Neural-network predictions (not first-principles results).

According to ML-r²SCAN+U shifted to the HSE06 gap, V2Mo2O11 (space group P-1, no. 2) has a direct absorption onset at α = 1 μm⁻¹ of 2.91 eV.
According to ML-r²SCAN+rVV10 shifted to the HSE06 gap, Cs2Li2CeSe4 (space group C2/m, no. 12) has a direct absorption onset at α = 1 μm⁻¹ of 2.13 eV.
According to ML-r²SCAN shifted to the HSE06 gap+SOC, AcBi2IrRu2O9 (space group P2_1, no. 4) has a direct absorption onset at α = 1 μm⁻¹ of 1.38 eV.
At the ML-r²SCAN shifted to the HSE06 gap level, AgGdTe2 (space group R-3m, no. 166) shows a direct absorption onset at α = 1 μm⁻¹ of 1.95 eV.
According to ML-r²SCAN+U shifted to the HSE06 gap, Sr3Mg3Ni6Pt2O16 (space group P3) has a direct absorption onset at α = 1 μm⁻¹ of 3.83 eV.
According to ML-r²SCAN shifted to the HSE06 gap, Pb3CdSb2O9 (space group P-3m1, no. 164) has a direct absorption onset at α = 1 μm⁻¹ of 3.39 eV.
At the ML-r²SCAN+U shifted to the HSE06 gap level, MgFe2(BO3)2 (space group R3, no. 146) shows a direct absorption onset at α = 1 μm⁻¹ of 4.04 eV.
According to ML-r²SCAN+rVV10 shifted to the HSE06 gap, Ba2NdAlO5 (space group P2_1, no. 4) has a direct absorption onset at α = 1 μm⁻¹ of 5.53 eV.
According to ML-r²SCAN+rVV10 shifted to the HSE06 gap, Be4Ga8TeSe12S3 (space group P-1, no. 2) has a direct absorption onset at α = 1 μm⁻¹ of 2.77 eV.
According to ML-r²SCAN+rVV10 shifted to the HSE06 gap, Cs7Sr3Cd3SiI21 (space group P31) has a direct absorption onset at α = 1 μm⁻¹ of 2.85 eV.
At the ML-r²SCAN+rVV10 shifted to the HSE06 gap level, Cs3AgSe2 (space group R-3c, no. 167) shows a direct absorption onset at α = 1 μm⁻¹ of 3.40 eV.
At the ML-r²SCAN shifted to the HSE06 gap level, CsNa2Nb3Se3S6 (space group Fdd2, no. 43) shows a direct absorption onset at α = 1 μm⁻¹ of 1.98 eV.
According to ML-r²SCAN+rVV10 shifted to the HSE06 gap, Tl6CdBiAsBr9 (space group Pca2_1, no. 29) has a direct absorption onset at α = 1 μm⁻¹ of 2.06 eV.
According to ML-r²SCAN+rVV10 shifted to the HSE06 gap, BaGeS2 (space group Pmc2_1, no. 26) has a direct absorption onset at α = 1 μm⁻¹ of 1.60 eV.
At the ML-r²SCAN shifted to the HSE06 gap level, GdGa3(BO3)4 (space group C2, no. 5) shows a direct absorption onset at α = 1 μm⁻¹ of 6.75 eV.
According to ML-r²SCAN+U shifted to the HSE06 gap, AcCoUO6 (space group C2, no. 5) has a direct absorption onset at α = 1 μm⁻¹ of 3.33 eV.